Surrogate-model predictions

{"compound": "CoAl(110)/PtAs2(110) interface", "method": "estimated r2SCAN+rVV10", "remark": "this method failed a lab check: work of separation", "work of separation [J/m²]": 2.44}
{"compound": "PrHg(110)/SrHg(110) interface", "method": "estimated r2SCAN+rVV10", "work of separation [J/m²]": 1.63}
{"compound": "Pb(100)/NaYS2(10-14) interface", "method": "estimated r2SCAN+rVV10", "remark": "this method failed a lab check: work of separation", "work of separation [J/m²]": 0.45}
{"compound": "Ti5Si3(0001)/Cd2GeAs4(100) interface", "method": "estimated r2SCAN+rVV10", "remark": "this method failed a lab check: work of separation", "work of separation [J/m²]": 2.66}